{"formula": "Ga₂GeIrPd₄", "sg": "#4", "xc": "ML-r²SCAN", "absorption cross section per unit volume of a small sphere in water from 700 to 1350 nm [μm²/μm³]": 4.72}
{"formula": "AcCu", "sg": "#62", "xc": "ML-r²SCAN", "absorption cross section per unit volume of a small sphere in water from 700 to 1350 nm [μm²/μm³]": 4.44}
{"formula": "Hf₄NiBi₂", "sg": "#140", "xc": "ML-r²SCAN", "absorption cross section per unit volume of a small sphere in water from 700 to 1350 nm [μm²/μm³]": 5.21}
{"formula": "La4AuIn", "sg": "C2/c", "xc": "ML-r²SCAN", "absorption cross section per unit volume of a small sphere in water from 700 to 1350 nm [μm²/μm³]": 4.50}
{"formula": "Ga5Cu", "sg": "Immm", "xc": "ML-r²SCAN", "absorption cross section per unit volume of a small sphere in water from 700 to 1350 nm [μm²/μm³]": 1.23}
{"formula": "CrIr₉RuW", "sg": "#123", "xc": "ML-r²SCAN", "absorption cross section per unit volume of a small sphere in water from 700 to 1350 nm [μm²/μm³]": 2.84}
{"formula": "SrRu2GeP", "sg": "I4mm", "xc": "ML-r²SCAN", "absorption cross section per unit volume of a small sphere in water from 700 to 1350 nm [μm²/μm³]": 7.56}
{"formula": "LaSc₄Ru₅", "sg": "#123", "xc": "ML-r²SCAN", "absorption cross section per unit volume of a small sphere in water from 700 to 1350 nm [μm²/μm³]": 7.99}
{"formula": "Mg₂Ga₂Zn₁₅", "sg": "#166", "xc": "ML-r²SCAN", "absorption cross section per unit volume of a small sphere in water from 700 to 1350 nm [μm²/μm³]": 1.93}
{"formula": "Cr₃CoIr₁₂", "sg": "#76", "xc": "ML-r²SCAN", "absorption cross section per unit volume of a small sphere in water from 700 to 1350 nm [μm²/μm³]": 2.88}
{"formula": "Mg₃Ga₃Pt₂W₂", "sg": "#71", "xc": "ML-r²SCAN", "absorption cross section per unit volume of a small sphere in water from 700 to 1350 nm [μm²/μm³]": 4.79}
{"formula": "Be2IrZn", "sg": "I-4m2", "xc": "ML-r²SCAN", "absorption cross section per unit volume of a small sphere in water from 700 to 1350 nm [μm²/μm³]": 5.71}